Estimates for ideal, clean interfaces

compound & functional & separation work [J m-2] \\
\hline
L12 TmIn$_3$(111)/hexagonal LaZn$_5$(0001) stack & ML-r2SCAN+rVV10 & 2.2 \\
orthorhombic Sr$_3$As$_4$(110)/cubic InAs(100) stack & ML-r2SCAN+rVV10 & 1.3 \\